| crystal | theory | remark | result |
|---|---|---|---|
| amorphous Ta$_{0.46}$Ti$_{0.31}$La$_{0.23}$O$_{2.12}$ | ML-r²SCAN+rVV10 | a learned potential made the glass | ΔE$_{form}$ -3.32 eV/atom |
| Cmcm La3TaO7(100) on Fm-3m CaF2(111) | ML-r²SCAN+rVV10 with HSE06 band edges | - | VBO (La$_3$TaO$_7$ − CaF$_2$) 4.56 eV |